Surrogate-model predictions

Crystal	Case	Method	Result
diamond cubic Si	Si_i defect with substitutional Pt on the Si site as its nearest neighbour	estimated HSE06	energy gain upon Pt_Si(0) + Si_i(0) → Pt_Si–Si_i(0) 2.51 eV
baddeleyite-type HfO2	complex of a F_O substitution and a K_i interstitial	ML-estimated HSE06	binding energy (attraction positive) for F_O(+1) + K_i(+1) → F_O–K_i(+2) -0.14 eV